All values below are estimates from a machine-learned model of what the named method would give, not calculations or measurements. Some random noise has been added.

As for the 1NN complex of an adsorbed chromium atom with one bismuth atom in place of a host W atom in ML WS₂, the binding energy (neutral pair relative to its separate neutral parts, positive if bound) with surrogate HSE06 comes out at 5.40 eV.
Evaluating the E<sub>b</sub> (neutral defects, positive = bound) for the Sc–Ge complex (Sc<sub>Ga</sub>–Ge<sub>Ga</sub>) in 3C-gallium monophosphide with surrogate HSE06 gives 0.4 eV.
The short answer is that the surrogate r²SCAN relaxed adhesion energy (work per area to split the interface, minimized over which surface keeps the impurity) for Mo(110) on LaScO₃(010) (orthorhombic perovskite type) with 9.2e14 nitrogen atoms per square centimetre trapped beneath the film (remark: not checked against measurements) is 0.5 J m-2.
Within the surrogate HSE06 approximation, the association energy for neutral defects (positive means attraction) for a Mn_i-As_S pair in 2H-WS2 (P63/mmc) takes the value 1.66 eV.
Surrogate HSE06 predicts the E_bind (neutral pair from neutral constituents, isolated defects minus complex) for a titanium–nitrogen defect pair (Ti(Ge)–Nᵢ) in diamond-cubic Ge to be 2.1 eV.
Applied to the cobalt interstitial held at a monovacancy with one Se substituted in its first shell in α-Ge, surrogate HSE06 gives the sequential binding energy (energy with which the preformed neutral cluster holds one further neutral interstitial) as 3.1 eV.
We consider the O_S-Liᵢ complex in 2H-tungsten(IV) sulfide (P6₃/mmc, #194), for which the surrogate HSE06 binding energy for neutral defects (positive if bound) is about 1.0 eV.
The surrogate HSE06 binding energy (positive if they attract) (between neutral defects) for the cadmium-scandium pair (Cd$_\text{Si}$–Sc$_\text{Si}$) in Si is 1.2 eV.
